ML-r2SCAN+rVV10 with HSE06 band edges gives Al(001) on ZrO2(110) (polar orthorhombic hafnia structure) a Φ_Bn of 1.30 eV.

ML-r2SCAN+rVV10 gives glassy Ge38Sb22Te22As18 (remark: a learned potential made the glass) a mass density of 5.55 g/cm3.

ML-DFT (r2SCAN) gives FeGaO3 in Cm an orientation-averaged linear expansion coefficient α(300 K) of 5.5 ×10⁻⁶ K⁻¹.

an ML model of the study of adsorption in HSE06+D4 (starting from r2SCAN's structures) predicts that the (100) surface of LaScO3 in C2/c has a ΔE_ads(CO) at the HSE06-D4 level of -0.61 eV.

ML-HSE06 + SOC predicts that the junction between ZnCdSe (31.25% Zn) and InGaAs (6.25% In) on a (001) InP substrate (remark: this method failed a lab check) has a ΔE_c (In0.0625Ga0.9375As relative to Zn0.3125Cd0.6875Se) of 0.05 eV.

ML-DFT (r2SCAN) gives the (10-1) surface of Sr2PbSnO6 in P21/c (from the bulk band edges) a VBM depth below vacuum of 6.52 eV.

ML-r2SCAN+rVV10 with HSE06 band edges predicts that I4/mmm Cs2HgO2(101) on Pnnm RuAs2(010) has a ΔE_v (Cs2HgO2 relative to RuAs2) of 0.22 eV.

ML-r2SCAN+rVV10 gives a Mg2Co3AlS8(0001) slab in R-3m (from the bulk band edges) a VBM depth below vacuum of 5.18 eV.

ML-hybrid DFT (HSE06) predicts that a Si5H6Cl3NaO7(101) slab in P2_1/m (from the bulk band edges) has a VBM depth below vacuum of 8.19 eV.

ML-r2SCAN0 predicts that TbHo3Nb4O16 in R3m has a ΔE_f of -3.51 eV per atom.

ML-r2SCAN+rVV10 gives BeO(10−10) (wurtzite structure) with a Re(0001) overlayer (remark: this method failed a lab check) an interface separation energy of 0.88 J/m^2.

ML-hybrid DFT (HSE06) predicts that a C dopant on an O site in Sr4Ni2O7 in Cmce (remark: further charges may be stable) has a (+/0) level relative to the valence band maximum of 1.41 eV.

ML-hybrid DFT (HSE06) predicts that MnZn2O4H8S4 in C2/c has an estimated band gap of 3.81 eV.

ML-DFT (r2SCAN) gives LaRhAu in Cmcm an estimated band gap of 0.00 eV.

an ML model of the study of adsorption in HSE06 (starting from r2SCAN's structures) gives a CaYNiSe3(100) slab in C2/m a CO adsorption energy (HSE06) of -0.86 eV.

an ML model of a dielectric-dependent hybrid + SOC gives β-AlGaO3/β-Al1.5Ga0.5O3 on β-Al0.75Ga1.25O3(001) (remark: this method failed a lab check) a ΔE_v (β-AlGaO3 relative to β-Al1.5Ga0.5O3) of 0.17 eV.